Sn<sub>3</sub>AuBa<sub>2</sub> in No. 69 / ML-r2SCAN meta-GGA / bare Drude plasma energy 1.56 eV
MgCu<sub>4</sub>Y<sub>5</sub> in No. 123 / ML-r2SCAN meta-GGA / bare Drude plasma energy 4.20 eV
InMg<sub>2</sub>Sr<sub>5</sub> in No. 55 / ML-r2SCAN meta-GGA / bare Drude plasma energy 2.12 eV
Pd<sub>2</sub>MgY in No. 225 / ML-r2SCAN meta-GGA / bare Drude plasma energy 6.53 eV
Al<sub>4</sub>Mg<sub>8</sub>Ba in No. 139 / ML-r2SCAN meta-GGA / bare Drude plasma energy 4.83 eV
BaPd8S4 in I4/m / ML-r2SCAN meta-GGA / bare Drude plasma energy 2.45 eV
W4Tc in I4/m / ML-r2SCAN meta-GGA / bare Drude plasma energy 6.49 eV
HfGa5PdRu8Rh5 in P4/mmm / ML-r2SCAN meta-GGA / bare Drude plasma energy 4.23 eV
Pt<sub>6</sub>SiB<sub>2</sub> in No. 71 / ML-r2SCAN meta-GGA / bare Drude plasma energy 4.35 eV
Zr2GeSbO2 in P-4m2 / ML-r2SCAN+rVV10 / bare Drude plasma energy 3.99 eV
CaBi3Ag in P21/m / ML-r2SCAN meta-GGA / bare Drude plasma energy 4.15 eV
Bi<sub>2</sub>Ga<sub>3</sub>ScCs<sub>4</sub>Sb<sub>4</sub> in No. 156 / ML-r2SCAN+rVV10 / bare Drude plasma energy 1.67 eV
Pt<sub>2</sub>Ti<sub>5</sub>B<sub>8</sub> in No. 164 / ML-r2SCAN meta-GGA / bare Drude plasma energy 3.03 eV
CuPtSi in No. 62 / ML-r2SCAN meta-GGA / bare Drude plasma energy 5.27 eV
Sn<sub>5</sub>Ge<sub>3</sub>N in No. 193 / ML-r2SCAN meta-GGA / bare Drude plasma energy 3.99 eV
Nb<sub>4</sub>Sb<sub>2</sub>AsTe in No. 187 / ML-r2SCAN meta-GGA / bare Drude plasma energy 3.20 eV
InIr<sub>3</sub> in No. 51 / ML-r2SCAN meta-GGA / bare Drude plasma energy 4.20 eV
MgIrLa in No. 62 / ML-r2SCAN meta-GGA / bare Drude plasma energy 3.24 eV
Ca10HfAg2Rh9 in P6mm / ML-r2SCAN meta-GGA / bare Drude plasma energy 3.02 eV
VW2 in Fmmm / ML-r2SCAN meta-GGA / bare Drude plasma energy 7.06 eV
Al<sub>4</sub>AuRuY<sub>2</sub> in No. 38 / ML-r2SCAN meta-GGA / bare Drude plasma energy 3.60 eV
LaY<sub>7</sub>Ge<sub>3</sub>Au<sub>5</sub> in No. 225 / ML-r2SCAN meta-GGA / bare Drude plasma energy 2.17 eV
RhCo4Al in Cmmm / ML-r2SCAN meta-GGA / bare Drude plasma energy 5.05 eV
Zr2CaSb in P3m1 / ML-r2SCAN meta-GGA / bare Drude plasma energy 2.44 eV
TiGaAl in Imma / ML-r2SCAN meta-GGA / bare Drude plasma energy 2.21 eV
Sr3CaGe3Pt3 in I4/mmm / ML-r2SCAN meta-GGA / bare Drude plasma energy 3.39 eV
Sn<sub>3</sub>NaTe<sub>4</sub> in No. 59 / ML-r2SCAN+rVV10 / bare Drude plasma energy 2.68 eV
ZnRh<sub>9</sub>Sb<sub>2</sub> in No. 123 / ML-r2SCAN meta-GGA / bare Drude plasma energy 3.78 eV
CrPd6Pt2 in P-1 / ML-r2SCAN meta-GGA / bare Drude plasma energy 4.08 eV
PtRh<sub>2</sub> in No. 71 / ML-r2SCAN meta-GGA / bare Drude plasma energy 8.42 eV
ZrPt8 in I4/mmm / ML-r2SCAN meta-GGA / bare Drude plasma energy 5.79 eV
MnUC<sub>2</sub> in No. 129 / ML-r2SCAN meta-GGA / bare Drude plasma energy 2.31 eV